Estimated by a model fitted to DFT

1. Pm-3m HoTl(111) on Pmmn RuB2(001): ML-r2SCAN+rVV10 work of separation 3.46 J/m²
2. Ta2B(211) [I4/mcm]/GaSb(110) [F-43m] stack: ML-r2SCAN+rVV10 (remark: this method failed a lab check: work of separation) work of separation 2.23 J/m²
3. AlB2(0001) [P6/mmm]/TiSe2(0001) [P-3m1] stack: ML-r2SCAN+rVV10 work of separation 0.83 J/m²
4. Ga(100) [Cmce]/FeNi3(111) [Pm-3m] stack: ML-r2SCAN+rVV10 work of separation 3.4 J/m²
5. GaF3(10-14) [R-3c]/RbBr(110) [Fm-3m] stack: ML-r2SCAN+rVV10 work of separation 0.7 J/m²
6. Hf3Te2(001) [I4/mmm]/Cu3TaSe4(100) [P-43m] stack: ML-r2SCAN+rVV10 (remark: this method failed a lab check: work of separation) work of separation 0.51 J/m²
7. Ga(010) on Al-ended Nb2AlC(0001) (211 MAX structure): ML-r2SCAN+rVV10 (remark: this method has passed no lab check, and failed one on pairs that react) work of separation 2.35 J/m²
8. NdSe(100) [Fm-3m]/PbF2(111) [Fm-3m] stack: ML-r2SCAN+rVV10 (remark: this method failed a lab check: work of separation) work of separation 1.1 J/m²
9. NbPd3(101) [I4/mmm]/Mo3Si(110) [Pm-3n] stack: ML-r2SCAN+rVV10 work of separation 5.41 J/m²
10. W5Si3(101) [I4/mcm]/FeRh(110) [Pm-3m] stack: ML-r2SCAN+rVV10 work of separation 3.85 J/m²
11. TbAs(100) [Fm-3m]/IrO2(101) [P4_2/mnm] stack: ML-r2SCAN+rVV10 work of separation 2.32 J/m²
12. SrHg(111) [Pm-3m]/MoS2(0001) [R3m] stack: ML-r2SCAN+rVV10 (remark: this method failed a lab check: work of separation) work of separation 1.09 J/m²
13. AgInTe2(110) [I-42d]/As2Te3(001) [C2/m] stack: ML-r2SCAN+rVV10 work of separation 0.33 J/m²
14. Pb(110) [Fm-3m]/Cu2CdSnTe4(001) [I-42m] stack: ML-r2SCAN+rVV10 (remark: this method failed a lab check: work of separation) work of separation 0.55 J/m²
15. Ce(001) bonded to Mo2C(110) (ζ-Fe2N type): ML-r2SCAN+rVV10 (remark: this method has passed no lab check, and failed one on pairs that react) work of separation 3.95 J/m²
16. Os(10-11) [P6_3/mmc]/TiN(100) [Fm-3m] stack: ML-r2SCAN+rVV10 work of separation 3.01 J/m²
17. NiSb2(010) [Pnnm]/Ru4Si3(001) [Pnma] stack: ML-r2SCAN+rVV10 work of separation 2.94 J/m²
18. Mo2C(101) [Pbcn]/Ti2C(111) [Fd-3m] stack: ML-r2SCAN+rVV10 work of separation 4.88 J/m²
19. FeAs2(101) [Pnnm]/BaZnOS(010) [Cmcm] stack: ML-r2SCAN+rVV10 work of separation 0.69 J/m²
20. PdS2(001) [Pbca]/LaCuOS(001) [P4/nmm] stack: ML-r2SCAN+rVV10 work of separation 1.04 J/m²
21. ZnCN2(110) [I-42d]/Sr2TiO4(110) [I4/mmm] stack: ML-r2SCAN+rVV10 work of separation 1.07 J/m²
22. MgWO4(010) [P2/c]/Ca3BiN(100) [Pm-3m] stack: ML-r2SCAN+rVV10 work of separation 1.27 J/m²
23. Pd2Si(11-21) [P-62m]/TiAl3(101) [I4/mmm] stack: ML-r2SCAN+rVV10 work of separation 3.59 J/m²
24. RuB2(110) [Pmmn]/BaNbO3(100) [Pm-3m] stack: ML-r2SCAN+rVV10 work of separation 2.04 J/m²
25. Pmc21 AlGaN2(110) [wurtzite (10-10)] on R-3m KErTe2(10-14): ML-r2SCAN+rVV10 work of separation 1 J/m²
26. Sn(100) bonded to Ta2Si(101) (CuAl2 type): ML-r2SCAN+rVV10 (remark: this method has passed no lab check, and failed one on pairs that react) work of separation 2.34 J/m²
27. ZnCl2(100) [Pna2_1]/CaPtO3(010) [Cmcm] stack: ML-r2SCAN+rVV10 work of separation 2.26 J/m²
28. TaC(100) [Fm-3m]/V3Sb(100) [Pm-3n] stack: ML-r2SCAN+rVV10 work of separation 2.91 J/m²
29. Ce(001) bonded to SrHfO3(001) (orthorhombic perovskite type): ML-r2SCAN+rVV10 (remark: this method failed a lab check: a work of adhesion's change between two substrates) work of separation 1.8 J/m²
30. P-3m1 Co2AlSi2(11-20) on P63/mmc Mo2GaC(10-12): ML-r2SCAN+rVV10 work of separation 2.78 J/m²
31. Mg(0001) on TaN(001) (rock salt structure): ML-r2SCAN+rVV10 (remark: this method has passed no lab check, and failed one on pairs that react) work of separation 1.39 J/m²
32. Fd-3m LaNi2(111) on I-42d ZnCN2(110): ML-r2SCAN+rVV10 (remark: this method failed a lab check: work of separation) work of separation 1.32 J/m²